Machine-learning estimates, not calculations

At the ML-predicted r²SCAN+rVV10 level, Ir(001) on top of YVO₄(110) (remark: this method failed a lab check: a work of adhesion's change between two substrates) shows a work of separation W_sep of 1.31 J m⁻².
At the ML-predicted r²SCAN+rVV10 level, Pbcn Mo₂C(010) on a Pm3̄m Ni₃Si(110) substrate shows a work of separation W_sep of 5.05 J m⁻².
At the ML-predicted r²SCAN+rVV10 level, C2/m CoGe(100) on a Fm3̄m KI(100) substrate (remark: this method failed a lab check: work of separation) shows a work of separation W_sep of 0.38 J m⁻².
According to ML-predicted r²SCAN+rVV10, P6/mmm HfB₂(101̄1) on a Pnma IrSi(101) substrate has a work of separation W_sep of 3.74 J m⁻².